Q: What does ML-r2SCAN+rVV10 give for orthorhombic Al3 Te4 in Cmmm, no. 65?
A: The v<sub>m</sub> is 2.48 km s⁻¹.

Task: estimate the ML-r²SCAN result for MgBe2S3 in Cc.
Answer: v<sub>m</sub> 4.86 km s⁻¹

Task: estimate the ML-r2SCAN+U result for monoclinic Fe3 O8 Sr2 Y1 in C2/c, no. 15.
Answer: v<sub>m</sub> 3.62 km s⁻¹

Q: What does ML-r2SCAN+rVV10 give for rhombohedral Cd4 S1 Se12 Sn3 in R3m, no. 160?
A: The v<sub>m</sub> is 1.87 km s⁻¹.

Task: estimate the ML-r²SCAN result for trigonal Ag3 Mo4 Pd13 Si1 in P31c, no. 159.
Answer: v<sub>m</sub> 2.63 km s⁻¹

Q: What does ML-r²SCAN give for triclinic Hg2 O7 S2 in P-1, no. 2?
A: The v<sub>m</sub> is 1.69 km s⁻¹.

Task: estimate the ML-r²SCAN result for cubic Rh1 Sn3 Te2 Zr3 in P-43m, no. 215.
Answer: v<sub>m</sub> 2.66 km s⁻¹

Q: What does ML-r²SCAN give for monoclinic Co2 Cu4 Sr3 in C2/m, no. 12?
A: The v<sub>m</sub> is 2.31 km s⁻¹.